| Formula | Symmetry | Functional | Plasma frequency [eV] |
|---|---|---|---|
| TiRh2Au | P4/mmm | ML-DFT (r2SCAN) | 4.33 |
| K16Mg7Cu8GeSe32 | I-4 | ML-r2SCAN+rVV10 | 1.08 |
| LaPtSi | I41md | ML-DFT (r2SCAN) | 3.15 |
| Ca2FeTiN | P4/mmm | ML-DFT (r2SCAN) | 2.60 |